a-ZrO$_2$ with a CuTi metal gate, with 7 O/nm² at the interface | ML-r²SCAN (remark: a learned potential made the glass) | work of separation with slabs frozen at the interface geometry 3.89 J/m2
a-Al$_2$O$_3$ with a Mn$_3$Tc metal gate | ML-r²SCAN (remark: a learned potential made the glass) | work of separation with slabs frozen at the interface geometry 2.13 J/m2
a-HfO$_2$ with a crystalline WAlN$_2$ metal gate, with 4.5 O/nm² at the interface | ML-r²SCAN (remark: a learned potential made the glass) | work of separation with slabs frozen at the interface geometry 5.09 J/m2
a-HfO$_2$ with a Rh$_3$Ta metal gate | ML-r²SCAN (remark: a learned potential made the glass) | work of separation with slabs frozen at the interface geometry 2.14 J/m2